- SrZrO3–BaSn0.75Ge0.25O3 heterointerface, (001) orientation, at the in-plane lattice constant of PbHfO3: an ML model of a dielectric-dependent hybrid + spin-orbit coupling (remark: this method failed a lab check) hole barrier from the first layer into the second -0.21 eV
- β-Ga2O3–β-AlIn0.25Ga0.75O3 heterointerface, (001) orientation, at the in-plane lattice constant of β-Al1.25In0.5Ga0.25O3: an ML model of a dielectric-dependent hybrid + spin-orbit coupling (remark: this method failed a lab check) hole barrier from the first layer into the second 0.15 eV
- PbZr0.25Ti0.75O3–NaSbO3 heterointerface, (001) orientation, at the in-plane lattice constant of SrTiO3: an ML model of a dielectric-dependent hybrid + spin-orbit coupling (remark: this method failed a lab check) hole barrier from the first layer into the second 1.93 eV
- K0.5Na0.5NbO3/SrHf0.5Ti0.5O3 on BaSn0.5Ge0.5O3(001): an ML model of a dielectric-dependent hybrid + spin-orbit coupling (remark: this method failed a lab check) hole barrier from the first layer into the second 0.31 eV
- β-(Al0.375Ga0.625)2O3–β-Al0.75In0.5Ga0.75O3 heterointerface, (010) orientation, at the in-plane lattice constant of β-AlIn0.25Ga0.75O3: an ML model of a dielectric-dependent hybrid + spin-orbit coupling (remark: this method failed a lab check) hole barrier from the first layer into the second -0.04 eV
- KTaO3–SrHf0.75Sn0.25O3 heterointerface, (001) orientation, at the in-plane lattice constant of SrHf0.75Sn0.25O3: an ML model of a dielectric-dependent hybrid + spin-orbit coupling (remark: this method failed a lab check) hole barrier from the first layer into the second 0.55 eV
- Sr0.5Pb0.5TiO3–KNbO3 heterointerface, (001) orientation, at the in-plane lattice constant of Ba0.5Sr0.5Hf0.5Sn0.5O3: an ML model of a dielectric-dependent hybrid + spin-orbit coupling (remark: this method failed a lab check) hole barrier from the first layer into the second 0.56 eV
- SrHfO3–PbZrO3 heterointerface, (001) orientation, at the in-plane lattice constant of SrZr0.25Hf0.75O3: an ML model of a dielectric-dependent hybrid + spin-orbit coupling (remark: this method failed a lab check) hole barrier from the first layer into the second -1.29 eV
- β-(Al0.75In0.25)2O3–β-(Al0.625Ga0.375)2O3 heterointerface, (001) orientation, at the in-plane lattice constant of β-AlGaO3: an ML model of a dielectric-dependent hybrid + spin-orbit coupling (remark: this method failed a lab check) hole barrier from the first layer into the second 0.07 eV
- β-(Al0.75In0.25)2O3–β-Al0.75In0.25GaO3 heterointerface, (010) orientation, at the in-plane lattice constant of β-Al1.25Ga0.75O3: an ML model of a dielectric-dependent hybrid + spin-orbit coupling (remark: this method failed a lab check) hole barrier from the first layer into the second -0.24 eV
- β-Al1.25In0.5Ga0.25O3–β-(In0.125Ga0.875)2O3 heterointerface, (001) orientation, at the in-plane lattice constant of β-Al0.75Ga1.25O3: an ML model of a dielectric-dependent hybrid + spin-orbit coupling (remark: this method failed a lab check) hole barrier from the first layer into the second -0.10 eV
- KTaO3/LaAl0.75Sc0.25O3 on Ba0.5Ca0.5Hf0.5Ti0.5O3(001): an ML model of a dielectric-dependent hybrid + spin-orbit coupling (remark: this method failed a lab check) hole barrier from the first layer into the second -0.08 eV
- CaSn0.75Ge0.25O3/BiScO3 on Ba0.5Sr0.5Zr0.75Sn0.25O3(001): an ML model of a dielectric-dependent hybrid + spin-orbit coupling (remark: this method failed a lab check) hole barrier from the first layer into the second -1.15 eV
- β-AlIn0.25Ga0.75O3/β-Al1.5Ga0.5O3 on β-Al0.75In0.5Ga0.75O3(010): an ML model of a dielectric-dependent hybrid + spin-orbit coupling (remark: this method failed a lab check) hole barrier from the first layer into the second 0.06 eV
- LaGa0.5Lu0.5O3–Ba0.5Pb0.5SnO3 heterointerface, (001) orientation, at the in-plane lattice constant of KNbO3: an ML model of a dielectric-dependent hybrid + spin-orbit coupling (remark: this method failed a lab check) hole barrier from the first layer into the second 0.22 eV
- Y0.5Bi0.5Al0.5Lu0.5O3–LaInO3 heterointerface, (001) orientation, at the in-plane lattice constant of SrTiO3: an ML model of a dielectric-dependent hybrid + spin-orbit coupling (remark: this method failed a lab check) hole barrier from the first layer into the second 0.90 eV